Surrogate-model predictions

monoclinic HfO2 [P2_1/c], As_Hf–Ba_Hf complex
functional: ML-HSE06
remark: shallow levels aren't counted
transition level (3-/5-) above E_v: 5.35 eV